Machine-learning estimates for materials that may not exist (not simulated directly).

Crystal & Space group & Functional & ΔH$_f$ [eV per atom] \\
\hline
Ca2La4Ni21 & P4mm & ML-r2SCAN & -0.17 \\
monoclinic Ta$_6$Nb$_6$CrMo & No. 8 & ML-r2SCAN & 0.01 \\
rhombohedral PoNF & No. 166 & ML-r²SCAN+rVV10 & -0.64 \\
orthorhombic Y$_4$Al$_4$Ru & No. 69 & ML-r2SCAN & -0.47 \\